Compound & Space group & System & Method & Remark & Result \\
\hline
Na$_3$Ba$_2$SrAs$_2$P & No. 38 & - & ML-r²SCAN+rVV10 & - & electron effective mass along c 0.51 m₀ \\
La6Al3FeO6 & Pnma & - & ML-DFT-r2SCAN & - & modulus of hydrostatic compression 94 GPa \\
BaSr$_2$Mn$_4$Zn$_2$N$_4$ & No. 65 & - & ML-DFT-r2SCAN & - & magnetization M 0.000 μ_B/atom \\
Zn$_4$Cu$_4$Ge$_8$Pd$_2$Au$_3$ & No. 123 & - & ML-DFT-r2SCAN & - & mean imaginary dielectric constant ε₂ due to interband transitions at wavelengths of 800 to 2500 nm 59.6 \\
C$_7$H$_7$BN$_2$O & No. 14 & at 300 K & ML-DFT-r2SCAN & - & frequency below which phonons contribute 90% of κ$_L$ 160 cm-1 \\
Ir$_3$Sn & No. 194 & - & ML-DFT-r2SCAN & - & reflectance at a wavelength of 550 nm 60.2 % \\
NaBa2IO6 & Fm-3m & - & ML-DFT-r2SCAN & - & hole density-of-states effective mass 8.7 m₀ \\
Li8Zr18N27 & P-3m1 & - & ML-DFT-r2SCAN & - & Young's modulus 237 GPa \\
Ru$_2$NiIr & No. 123 & - & ML-DFT-r2SCAN & - & ε$_2$ at 3 eV excluding the intraband (Drude) term 19.9 \\
Bi$_3$Ir$_2$RhS$_3$ & No. 14 & - & ML-r²SCAN shifted to the HSE06 gap & - & refractive index in the long-wavelength limit 4.24 \\
W$_2$AgSi & No. 11 & - & ML-DFT-r2SCAN & - & imaginary dielectric function ε$_2$(633 nm) 22.9 \\
V$_3$Fe$_2$P$_3$O$_{18}$ & No. 1 & - & ML-r²SCAN with spin–orbit coupling & - & valence-band spin splitting 0.04 meV \\
K$_2$Se(ClO$_3$)$_6$ & No. 148 & - & ML-DFT-r2SCAN & - & m$_h$* along c 18.1 m₀ \\
Ag$_2$MgVS$_4$ & No. 2 & - & ML-DFT-r2SCAN & - & predicted dE_g^dir/d ln V 0.63 eV \\
HfV$_{11}$O$_{30}$ & No. 6 & - & ML-r²SCAN+rVV10 & - & predicted band gap volume deformation potential 0.46 eV \\
Ca$_7$AlNi$_{15}$P$_9$ & No. 162 & - & ML-DFT-r2SCAN & - & reflectance at a wavelength of 633 nm 51.2 % \\
Sr3Rh7Sn2 & R-3m & - & ML-DFT-r2SCAN & - & Poisson's ratio (μ) 0.324 \\
Pd5Pt5Al2 & C2/m & - & ML-DFT-r2SCAN & - & ε$_2$ at 3 eV excluding the intraband (Drude) term 11.6 \\
ZrIr$_2$Zn$_3$ & No. 51 & - & ML-DFT-r2SCAN & - & abs(P(E$_F$)) 3.4 % \\
Y$_2$S$_5$ & No. 9 & at 300 K & ML-r²SCAN+rVV10 & - & frequency below which phonons contribute 50% of κ$_L$ 50.8 cm-1 \\
Ba$_3$RhZn$_2$ & No. 62 & - & ML-DFT-r2SCAN & - & ε$_2$ at 5 eV excluding the intraband (Drude) term 2.81 \\
amorphous Fe62Co15Al23 & - & - & ML-DFT-r2SCAN & a learned potential made the glass & average number of nearest neighbors per atom 12.6 \\
NbAl$_3$VS$_8$ & No. 194 & - & ML-DFT-r2SCAN & - & C33 98 GPa \\
Cs$_3$In$_4$I$_9$ & No. 39 & - & ML-r²SCAN+rVV10 & - & dE_g/dP -171 meV/GPa \\
Sr$_4$YMoN$_2$O$_5$ & No. 15 & - & ML-PBEsol+U & - & linear birefringence 0.217 \\
SrCa$_8$Ir$_2$ & No. 12 & - & ML-DFT-r2SCAN & - & product of bulk resistivity and mean free path (ρ$_{0λ}$) along the optimal axis 26.9 ×10⁻¹⁶ Ω m² \\
Y3Sc2Au20Se5 & Pm-3m & - & ML-DFT-r2SCAN & - & reflectance at a wavelength of 650 nm 49.9 % \\
CaScAu$_2$Zn$_2$ & No. 164 & - & ML-DFT-r2SCAN & - & ε$_2$ at 0.75 eV excluding the intraband (Drude) term 30.6 \\
HfMn2B2 & I4/mmm & - & ML-DFT-r2SCAN & - & cohesive energy E$_c$ 5.58 eV atom⁻¹ \\
Ba$_3$AlGaBi$_2$O$_9$ & No. 167 & - & ML-DFT-r2SCAN & - & intensity of the strongest IR band 2936 km/mol \\
Ba$_3$Mg$_2$Al$_6$Au & No. 166 & - & ML-DFT-r2SCAN & - & ε$_2$ at 1.5 eV excluding the intraband (Drude) term 27.7 \\
cadmium metaphosphate & No. 15 & - & ML-DFT-r2SCAN & - & longitudinal wave velocity 4.69 km/s \\